| formula | symmetry | theory | predicted smallest same-k valence-to-conduction gap with SOC [eV] |
|---|---|---|---|
| AsInS2 | P1 | ML-HSE06 hybrid DFT | 1.66 |
| Ba2HBr2F | P-4m2 | ML-r²SCAN+rVV10 | 4.35 |
| TcBi4Br2 | C2/m | ML-HSE06 hybrid DFT | 0.73 |
| Na2InAlSe4 | I-42m | ML-HSE06 hybrid DFT | 2.65 |